RbNa₂(NH₂)₃ [Cmcm, No. 63] | ML-r²SCAN+rVV10 | B 17 GPa
hexagonal DyMnO₃ [P6₃cm, No. 185] | ML-r²SCAN+U | B 168 GPa
Nb₄Zn₆Cr₄FeRu₅ [P4/mmm, No. 123] | ML-r2SCAN meta-GGA | B 179 GPa
PaI5 [C2/c] | ML-r²SCAN+rVV10 | B 9 GPa
LiTcO₄ [I4₁/a, No. 88] | ML-r2SCAN meta-GGA | B 33 GPa
TiMo₃Al₂C₂ [P3m1, No. 156] | ML-r2SCAN meta-GGA | B 196 GPa
CsAuF₄ [I4/mcm, No. 140] | ML-r2SCAN meta-GGA | B 20 GPa
Co₄₇RuSi₂₃B [Pm, No. 6] | ML-r2SCAN meta-GGA | B 227 GPa
CuNi₅ [P6̄2m, No. 189] | ML-r2SCAN meta-GGA | B 207 GPa
Ba₂In₃Pd₂ [R3m, No. 160] | ML-r2SCAN meta-GGA | B 43 GPa
Y5Mg4In [P4/mmm] | ML-r2SCAN meta-GGA | B 47 GPa
Fe₆BeGa [I4₁/amd, No. 141] | ML-r2SCAN meta-GGA | B 159 GPa